These notes report only estimates from a machine-learned model of what the named methods would give, not calculations or measurements. Some random noise has been added.

For the dopant-decorated vacancy SeInV in diamond cubic silicon, ML-predicted HSE06 gives the overall cluster binding energy (all species neutral, positive when more stable than the fully separated parts) as 4.7 eV.
Within the ML-predicted r²SCAN+rVV10 approximation, the relaxed work of adhesion for the In(101)-on-ZrC(110) interface carrying S at an areal density of 13.9 nm^-2 (remark: this method has passed no lab check, and failed one on pairs that react) takes the value 1.6 J m⁻².
The ML-predicted r2SCAN result for the impurity-modified work of separation of W(110) on TiC(110) with C at 3/4 monolayer coverage trapped beneath the film (remark: not checked against measurements) is about 3.7 J m⁻².
When one Fe atom in an interstitial position at the interface of Ti₅Si₃ on Ge(110) (remark: an idealized interface) is treated with ML-predicted r2SCAN, the minimum segregation energy (interface minus semiconductor interior, at the most favourable site) is about -3.1 eV.
Based on ML-predicted HSE06, the binding energy Eb (energy released on pairing) for neutral pair from neutral constituents for a pair made of Nb on the Zn site and Si on the S site in cubic ZnS is estimated at 4.1 eV.
The table lists the ML-predicted r2SCAN interface segregation energy (lowest-energy interface site minus semiconductor bulk site) for a single Co interstitial where Sr (fcc) meets Si(111) (remark: an idealized interface) as -2.36 eV.
ML-predicted HSE06 puts the overall binding energy for a vacancy decorated with three In and one Sn on adjacent substitutional sites in diamond-cubic Ge (Fd-3m) (remark: all defects neutral) at 3.5 eV.
